formula; space group; system; method; remark; result
CrPd9In2; P4/mmm; -; ML-r2SCAN; -; predicted electronic band gap 0.00 eV
La2WO6; Pmn21; V on La's site; ML-HSE06; further charges may be stable; acceptor ionization energy (0/−1) 3.41 eV
Al2O3-SiO2-K2O-B2O3 glass (molar ratio 28.5:37.4:18.7:15.4); -; -; ML-r2SCAN; a learned potential made the glass; DC dielectric constant 5.76
silver magnesium fluoride Ag2MgF4; P2_1/c, #14; (100) face; ML-RPBE; -; N adsorption energy (RPBE) 3.19 eV
In0.625Ga0.375As/AlAs0.0625P0.9375 on GaAs(001); -; -; ML-HSE06 + SOC; this method failed a lab check; valence band offset E_v(first layer) − E_v(second layer) 1.08 eV
Sc3AlGa2 intermetallic; P4/mmm, #123; -; ML-r2SCAN; -; predicted electronic band gap 0.00 eV
Sr2AuGa4Al3 intermetallic; P-4m2, #115; -; ML-r2SCAN; -; plasma energy 4.54 eV
Ra3Mn5Cu2Cl12F18; C2, #5; -; ML-HSE06; -; predicted electronic band gap 1.49 eV
silver magnesium bromide Ag2MgBr4; I-42m, #121; -; ML-r2SCAN; -; electronic dielectric permittivity ε_el (r2SCAN meta-GGA) 3.33
K4BN2Cl; P6_3/mmc, #194; -; ML-r2SCAN; -; B_0 24.9 GPa
Si0.82Ba0.12Al0.06O1.13N0.48 glass; -; -; ML-r2SCAN+rVV10; a learned potential made the glass; ρ 3.03 g/cc
In(101) on top of ScN(001); -; -; ML-r2SCAN+rVV10 with HSE06 band edges; -; n-SBH -0.38 eV
Ti2CN; R-3m, #166; -; ML-r2SCAN; -; plasma energy 6.21 eV
Ta2MnBePt2; P63mc; (11-20) surface; ML-r2SCAN; -; work function φ 4.52 eV
bilayer Ta2IrSe7; -; -; ML-r2SCAN+rVV10; this method failed a lab check; reversible work of separation per unit interface area 0.351 J/m^2
Sr0.5Pb0.5Hf0.5Ti0.5O3/PbZr0.5Hf0.5O3 on BaZr0.5Ti0.5O3(001); -; -; an ML model of a dielectric-dependent hybrid + SOC; this method failed a lab check; valence band offset E_v(first layer) − E_v(second layer) 0.02 eV
CuIn3P2Te2; Cmm2, #35; -; ML-HSE06; -; predicted electronic band gap 0.88 eV
barium platinum titanium oxide Ba4PtTi2O10; Cmce, #64; Ba-site K; ML-HSE06; further charges may be stable; acceptor ionization energy (0/−1) 0.46 eV
hafnium niobium silicide Hf3Nb2Si3; P6_3/mcm, #193; (10-11) face; ML-r2SCAN; -; work function φ 3.63 eV
MgAsO3; R3, #146; -; ML-r2SCAN; -; effective hole mass 3.01 m_0
vanadium nickel boride V4NiB4; Immm, #71; (001) face; ML-r2SCAN; -; surface energy γ 3.41 J/m^2
potassium cadmium zinc sulfide K2CdZn2S4; C2/m, #12; -; ML-r2SCAN+rVV10; -; conduction-band effective mass 0.30 m_0
Al2O3 covered by Zr3Mo, with 7 O/nm² at the interface; -; -; ML-r2SCAN; a learned potential made the glass; work of separation with slabs frozen at the interface geometry 2.56 J/m^2
YSc4Mg15; P4/mmm; Sc migration by the vacancy mechanism, path: the easiest; ML-r2SCAN on a learned potential's paths; -; migration barrier 1.03 eV
Sc11Ga9Re3Ni2 intermetallic; C2, #5; -; ML-r2SCAN; -; heat of formation -0.57 eV/atom
NaSbO3/SrHf0.25Ti0.75O3 on PbHf0.25Ti0.75O3(001); -; -; an ML model of a dielectric-dependent hybrid + SOC; this method failed a lab check; conduction band offset E_c(second layer) − E_c(first layer) 1.54 eV
Zn4PS2Cl; I-42m, #121; -; ML-r2SCAN; -; B_0 63 GPa
RbSr8ScIn2O9; P2, #3; -; ML-r2SCAN; -; heat of formation -2.59 eV/atom
calcium palladium vanadium oxide Ca2PdV2O8; P2_1/c, #14; -; ML-HSE06; -; ε_inf 3.88
amorphous Si37Al33Hf16Zr14 oxynitride with 9% N; -; -; ML-r2SCAN with HSE06's shift; "a learned potential made the glass; this method failed a lab check"; predicted Tauc optical gap 4.92 eV
1L ZrS3/Pd(111) interface; -; -; ML-r2SCAN+rVV10 with HSE06 band edges; this method failed a lab check; n-SBH 0.43 eV
cobalt aluminum silicide Co5Al4Si; P4/mmm, #123; -; ML-HSE06; -; predicted electronic band gap 0.00 eV